Rough figures, taken from calculations and perturbed at random

HfZrO4 (Pc), F on O's site next to Y on Hf's site, an ordered alloy
functional: approximate HSE06
depth of the +1/0 level below the CBM: 5.31 eV